Estimated by a model fitted to DFT

At the surrogate r²SCAN+rVV10 level, GdSb(100) on top of Al(100) shows a work of interfacial separation of 1.37 J m⁻². At the surrogate r²SCAN+rVV10 level, V3Si(110) on top of MoGe2(001) shows a work of interfacial separation of 4.73 J m⁻². At the surrogate r²SCAN+rVV10 level, P6/mmm YSi2(11-20) on Cmcm HfSi2(021) shows a work of interfacial separation of 1.76 J m⁻². According to surrogate r²SCAN+rVV10, Fd-3m HfMo2(111) on Fm-3m Li2O(111) (remark: this method failed a lab check: work of separation) has a work of interfacial separation of 1.63 J m⁻².